Approximate values: calculated results with some random noise added.

Entry for P on Si's site next to Y on Zr's site in ZrSiO4 (I41/amd): approximate HSE metastable transition level above valence band (0/-1) = about 5.43 eV.
Density functional theory with approximate r²SCAN puts the transition level above valence band (+5/+4) for a nitrogen-on-oxygen substitution in InGaZnO4 (P2/m, an ordered alloy) (remark: N_O(+5) may not be converged; N_O(+4) may not be converged) at about -0.4 eV.
Entry for Ge_i migration in orthorhombic YF3 (q = 0): approximate r²SCAN upper bound on the migration barrier (in all three dimensions) = 0.96 eV.
For the transition level above valence band (+7/+5) of the complex formed by a germanium-on-indium substitution and a carbon-on-oxygen substitution in bixbyite In2O3 (remark: the host may rearrange around C_O–Ge_In(+7); C_O–Ge_In(+7) may not be converged; the host may rearrange around C_O–Ge_In(+5); C_O–Ge_In(+5) may not be converged), approximate r²SCAN yields 0.24 eV.
If approximate HSE is used for the complex formed by a sulfur substitutional and a boron substitutional in Si-I, the resulting binding energy (positive if they attract) (between neutral defects) is about 1.54 eV.
Density functional theory with approximate PBE0 puts the transition level above valence band (+3/+1) for the complex formed by a calcium-on-gallium substitution and a carbon-on-oxygen substitution in beta-Ga2O3 (remark: the host may rearrange around C_O–Ca_Ga(+3); C_O–Ca_Ga(+3) may not be converged; the host may rearrange around C_O–Ca_Ga(+1)) at about 3.25 eV.
Note that the approximate HSE segregation energy (from the interior of GaN) for Fe replacing Al or Ga at the interface of AlN grown on GaN(0001) (2.85×10¹⁴ per cm²) is -0.1 eV.
Applied to Si replacing Al or Ga at the interface of Al0.5Ga0.5As grown on GaAs(001) (1.56×10¹⁴ per cm²), approximate r²SCAN gives the energy relative to the main interface site (in place of Ga, in the second atomic layer of GaAs) as about -0.01 eV.
In approximate HSE, the segregation energy (from the interior of GaN) associated with P in place of N at the interface of AlN on GaN(0001) (2.85×10¹⁴ per cm²) is 0.0 eV.
If approximate r²SCAN is used for tin occupying Ge or Si lattice sites at the interface of Si0.5Ge0.5 on (111)-oriented silicon (0.65×10¹⁴ per cm²) (remark: the alloy is an ordered stand-in), the resulting shift of the band offsets (Si0.5Ge0.5 less Si) is 0.02 eV.
For the transition level above valence band (+2/+1) for C on O's site next to Y on Al's site in alpha-Al2O3 (R-3c) (remark: the host may rearrange around C_O–Y_Al(+2)), the approximate HSE value is 2.87 eV.
Our approximate r2SCAN with HSE06 band edges estimate of the electron barrier for NiB on InP(001) (remark: this method failed its lab check) is 0.3 eV.
Method: approximate r2SCAN+rVV10 with HSE06 band edges; property: electron barrier from the lower sheet into the upper; structure: a bilayer with WSi2N4 on top of SnSb2Te4; value: 1.2 eV.
We consider rhenium in tungsten at 400 K, for which the approximate r²SCAN free energy of segregation to grain boundaries is -0.56 eV.
The approximate r2SCAN+rVV10 with HSE06 band edges result for the valence offset (film less substrate) of a film of CaPtF6(12-32) on PtO2(010) is about -1.1 eV.
